Estimates from a network trained on simulations for real and hypothetical materials

With ML-r2SCAN meta-GGA, we obtain for a neutral Co vacancy in GdSc3Co3Si5 (Pmm2) (Co-rich) an E_f of 1.31 eV.
With ML-r²SCAN+rVV10, we obtain for a neutral missing beryllium atom in trigonal Be3Sb2 (#164) (Be-rich chemical potentials) an E_f of -0.25 eV.
Calculations on a neutral missing iridium atom in cubic GaIr2Sc (#225) (Ir-rich chemical potentials) with ML-r2SCAN meta-GGA yield an E_f of 0.73 eV.
Calculations on a neutral missing thallium atom in rhombohedral SnTl2SeS (#160) (Tl-rich chemical potentials) with ML-r²SCAN+rVV10 yield an E_f of 0.75 eV.